These calculated values have been blurred a little, so none is exact

Task: estimate the approximate r2SCAN result for Ca_i carrying total charge +2 in GeO2 (P3121) (α-quartz).
Answer: kinetic barrier to long-range diffusion (along [0 0 1]) 0.54 eV

Q: What does approximate HSE06 give for the interstitial W atom [+2] in ZrO2 (monoclinic)?
A: The energy barrier for diffusion (excluding formation) (along [1 0 1]) is 3.25 eV.

Q: What does approximate r2SCAN give for Fe migration by the interstitial mechanism in Y2O3 (Ia-3) (bixbyite, charge 0, unpaired electrons: 2)?
A: The long-range migration barrier (in all three dimensions) is 0.95 eV.

Q: What does approximate r2SCAN give for mobile interstitial Co, q = 0 in BN (P63/mmc) (hexagonal, unpaired electrons: 1)?
A: The rate-limiting migration barrier (within the (0 0 1) plane) is 0.41 eV.